Properties predicted by machine learning for possibly hypothetical materials:

- ScTiAlInPt2 in P-6m2: ML-DFT-r2SCAN imaginary permittivity ε″ at 633 nm 20.0
- Ag2In2TeSe3 in C2, F on the Se site: ML-r²SCAN+rVV10 with HSE06 band edges (remark: further charges may be stable) E_CBM - E(+/0) 0.00 eV
- PbV2O(PO4)2 in Pnma: ML-DFT-HSE06 electronic polarizability 20.1 Å³ per formula unit
- Y2O3 in C2/m, Fe on Y's site, in the growth that favours it most: ML-r²SCAN with HSE06 band edges (remark: further charges may be stable) E_form at the VBM (q = +1) 0.07 eV